Calculated results with some random noise added

We ran approximate r2SCAN on the Zn_Al–V_Al complex with charge -4 in AlN (wurtzite) (remark: The guest and the vacancy have formal charges of one sign, so they may repel, and be kept together only by the definition) and found that its rate-limiting migration barrier (within the (0 0 1) plane) is 3.01 eV.

We ran approximate HSE06 on the C_O-Ti_Hf complex in monoclinic HfO2 and found that its ε(+4/+2) measured down from the conduction band edge is 3.49 eV.

When the La_Al-Zr_Al complex in α-Al2O3 is calculated with approximate HSE06, the pair binding energy (La_Al(+2) + Zr_Al(+1) → La_Al–Zr_Al(+3)) is -0.36 eV.

When a vacancy on the Zn sublattice paired with W substituting for In at nearest-neighbour distance in InGaZnO4 (space group P2/m) (an ordered alloy) is calculated with approximate HSE06 (remark: the host may rearrange around v_Zn(0)), the neutral complex dissociation energy is 4.78 eV.

We ran approximate HSE06 on substitutional Ti on the Zr site paired with interstitial O at nearest-neighbour distance in monoclinic ZrO2 and found that its reaction energy gain for Ti_Zr(0) + O_i(-2) → Ti_Zr–O_i(-2) is 0.16 eV.

When the Ge_La-Ge_La pair in hexagonal La2O3 (space group P-3m1) is calculated with approximate HSE06, the thermodynamic +2/0 level above the valence band is 3.16 eV.

When a complex of C in place of one O atom and Fe in place of one Ga atom in β-Ga2O3 is calculated with approximate HSE06, the fixed-charge binding energy (q = -2) is -0.53 eV.

We ran approximate HSE06 on interstitially diffusing C, q = +4 in Sc2O3 (bixbyite) and found that its diffusion barrier (in all three dimensions) is 2.38 eV.